At the ML-DFT (r2SCAN) level, the (100) surface of Ce3GeB2 (space group C2/m) shows a surface energy σ of 0.90 J m⁻².
According to ML-DFT (r2SCAN), the (10-13) surface of Ni5Co2FeAl4Mn8 (space group P3m1) has a surface energy σ of 2.06 J m⁻².
At the ML-r²SCAN+rVV10 with HSE06 band edges level, Fd-3m YPt2(100) on I41/a SrZnF4(001) (remark: this method failed a lab check) shows an electron Schottky barrier of 1.20 eV.
According to ML-rev-vdW-DF2, Ti23Se12 (space group C2/m) has an E_form of -0.88 eV atom⁻¹.